Estimated by a model fitted to DFT

{"compound": "monoclinic MgMoO4 (010) with a cubic BeS (110) overlayer", "method": "ML-r2SCAN+rVV10", "ideal work of separation [J m⁻²]": 0.7}
{"compound": "Fm-3m Ir(100) on P21/c SrNb2O6(010)", "method": "ML-r2SCAN+rVV10", "remark": "this method failed a lab check: work of separation", "ideal work of separation [J m⁻²]": 1.5}
{"compound": "cubic LaPt2 (100) with a hexagonal Mg (0001) overlayer", "method": "ML-r2SCAN+rVV10", "ideal work of separation [J m⁻²]": 2.3}
{"compound": "orthorhombic Cu2SnTe3 (121) with an orthorhombic PtGe (011) overlayer", "method": "ML-r2SCAN+rVV10", "ideal work of separation [J m⁻²]": 0.9}
{"compound": "cubic AlAs (110) with a 3C-Ag (110) overlayer", "method": "ML-r2SCAN+rVV10", "remark": "this method failed a lab check: work of separation", "ideal work of separation [J m⁻²]": 1.2}
{"compound": "orthorhombic TlAgTe (001) with a B32 LiGa (111) overlayer", "method": "ML-r2SCAN+rVV10", "remark": "this method failed a lab check: work of separation", "ideal work of separation [J m⁻²]": 0.9}
{"compound": "tetragonal Cu2WS4 (001) with a tetragonal Pd4Se (001) overlayer", "method": "ML-r2SCAN+rVV10", "remark": "this method failed a lab check: work of separation", "ideal work of separation [J m⁻²]": 1.4}
{"compound": "tetragonal LaOF (100) with a tetragonal AgAlSe2 (101) overlayer", "method": "ML-r2SCAN+rVV10", "ideal work of separation [J m⁻²]": 1}
{"compound": "Pm-3m TbHg(111) on R-3m B6O(0001)", "method": "ML-r2SCAN+rVV10", "remark": "this method failed a lab check: work of separation", "ideal work of separation [J m⁻²]": 3.5}
{"compound": "hexagonal SrAgP (0001) with a face-centered cubic Al (110) overlayer", "method": "ML-r2SCAN+rVV10", "remark": "this method failed a lab check: work of separation", "ideal work of separation [J m⁻²]": 1.5}
{"compound": "tetragonal SnO2 (110) with a hexagonal Mg (10-10) overlayer", "method": "ML-r2SCAN+rVV10", "remark": "this method failed a lab check: work of separation", "ideal work of separation [J m⁻²]": 2.3}
{"compound": "cubic InP (110) with a cubic Laves phase PrMg2 (111) overlayer", "method": "ML-r2SCAN+rVV10", "remark": "this method failed a lab check: work of separation", "ideal work of separation [J m⁻²]": 2.1}
{"compound": "NaCl-type InTe (100) with a cubic CoAl (110) overlayer", "method": "ML-r2SCAN+rVV10", "ideal work of separation [J m⁻²]": 1.5}
{"compound": "orthorhombic ScAlN2 (110) [wurtzite (10-10)] with a PbFCl-type LaSF (001) overlayer", "method": "ML-r2SCAN+rVV10", "ideal work of separation [J m⁻²]": 1}
{"compound": "trigonal SiO2 (10-11) with a cubic Ge (110) overlayer", "method": "ML-r2SCAN+rVV10", "ideal work of separation [J m⁻²]": 1.8}
{"compound": "trigonal SnSe2 (0001) with a hexagonal WC (10-11) overlayer", "method": "ML-r2SCAN+rVV10", "remark": "this method failed a lab check: work of separation", "ideal work of separation [J m⁻²]": 2.5}
{"compound": "C49-structured TiSi2 (111)/Zr (0001) interface", "method": "ML-r2SCAN+rVV10", "remark": "this method has passed no lab check, and failed one on pairs that react", "ideal work of separation [J m⁻²]": 3.9}
{"compound": "monoclinic MgWO4 (010) with a tetragonal BaHI (001) overlayer", "method": "ML-r2SCAN+rVV10", "ideal work of separation [J m⁻²]": 0.4}
{"compound": "P63/mmc Er(0001) on Fm-3m NdTe(100)", "method": "ML-r2SCAN+rVV10", "ideal work of separation [J m⁻²]": 1.6}
{"compound": "Pm-3m MgAg(110) on Fm-3m Na2Te(110)", "method": "ML-r2SCAN+rVV10", "remark": "this method failed a lab check: work of separation", "ideal work of separation [J m⁻²]": 0.6}
{"compound": "L12 NbRh3 (100) with a CsCl-type TiTc (111) overlayer", "method": "ML-r2SCAN+rVV10", "ideal work of separation [J m⁻²]": 4.7}
{"compound": "delafossite PtCoO2 (0001) with a face-centered cubic Pt (110) overlayer", "method": "ML-r2SCAN+rVV10", "ideal work of separation [J m⁻²]": 4.9}
{"compound": "cubic MgAu (111) with a cubic NbC (100) overlayer", "method": "ML-r2SCAN+rVV10", "ideal work of separation [J m⁻²]": 1.5}
{"compound": "orthorhombic Cu2ZnSiS4 (110) with a hexagonal Pt2B (0001) overlayer", "method": "ML-r2SCAN+rVV10", "remark": "this method failed a lab check: work of separation", "ideal work of separation [J m⁻²]": 1.3}
{"compound": "B2 LiTl (100) with a D0a Cu3Al (100) overlayer", "method": "ML-r2SCAN+rVV10", "ideal work of separation [J m⁻²]": 1.7}
{"compound": "orthorhombic PdF4 (110) with a tetragonal SrWO4 (101) overlayer", "method": "ML-r2SCAN+rVV10", "ideal work of separation [J m⁻²]": 0.7}
{"compound": "orthorhombic RbO (011) with a face-centered cubic Pb (100) overlayer", "method": "ML-r2SCAN+rVV10", "remark": "this method failed a lab check: work of separation", "ideal work of separation [J m⁻²]": 0.4}
{"compound": "tetragonal NiF2 (110) with an orthorhombic Ta5B6 (010) overlayer", "method": "ML-r2SCAN+rVV10", "remark": "this method failed a lab check: work of separation", "ideal work of separation [J m⁻²]": 1.4}
{"compound": "AlF3 (11−20)/Bi (0001) interface", "method": "ML-r2SCAN+rVV10", "remark": "this method failed a lab check: a work of adhesion's change between two substrates", "ideal work of separation [J m⁻²]": 0.2}
{"compound": "hexagonal Nb5N6 (0001) with a hexagonal NiSb (0001) overlayer", "method": "ML-r2SCAN+rVV10", "ideal work of separation [J m⁻²]": 2.4}
{"compound": "orthorhombic SrSn (010) with a hexagonal NbB2 (10-11) overlayer", "method": "ML-r2SCAN+rVV10", "ideal work of separation [J m⁻²]": 1.2}
{"compound": "P4/mmm MnPd(001) on P42/mmc PtS(112)", "method": "ML-r2SCAN+rVV10", "remark": "this method failed a lab check: work of separation", "ideal work of separation [J m⁻²]": 2.8}